Predictions of a model fitted to DFT for possibly hypothetical materials:

Calculations on SrBaZnSb2 in Cmc21 with ML-r2SCAN+rVV10 and r2SCAN yield a largest longitudinal component of the piezoelectric stress tensor in any direction of 1.2 C/m2. With ML-r2SCAN and HSE06, we obtain for CoCu(PO4)F in P212121 a largest longitudinal component of the piezoelectric stress tensor in any direction of 0.1 C/m2. With ML-r²SCAN, we obtain for HfTcFeSb in F-43m a largest longitudinal component of the piezoelectric stress tensor in any direction of 0.1 C/m2. Calculations on KScGeS4 in P21 with ML-r²SCAN yield a largest longitudinal component of the piezoelectric stress tensor in any direction of 0.2 C/m2. Calculations on SrLaGa3S7 in P21 with ML-r²SCAN yield a largest longitudinal component of the piezoelectric stress tensor in any direction of 0.5 C/m2. Calculations on MgBa3O4 in Cm with ML-r²SCAN yield a largest longitudinal component of the piezoelectric stress tensor in any direction of 1.3 C/m2. With ML-r²SCAN, we obtain for Zn3MgS4 in P-6c2 a largest longitudinal component of the piezoelectric stress tensor in any direction of 0.2 C/m2. Calculations on CdBeS2 in I-42d with ML-r²SCAN yield a largest longitudinal component of the piezoelectric stress tensor in any direction of 0.2 C/m2. With ML-r2SCAN+U and HSE06, we obtain for Sr3Co2O5Cl2 in Imm2 a largest longitudinal component of the piezoelectric stress tensor in any direction of 0.9 C/m2. With ML-r2SCAN and HSE06, we obtain for Ho3BeCrS7 in P63 a largest longitudinal component of the piezoelectric stress tensor in any direction of 0.7 C/m2. Calculations on CuIn5S8 in F-43m with ML-r²SCAN yield a largest longitudinal component of the piezoelectric stress tensor in any direction of 0.0 C/m2. Calculations on LiSbTeO6 in R3 with ML-r²SCAN yield a largest longitudinal component of the piezoelectric stress tensor in any direction of 0.2 C/m2.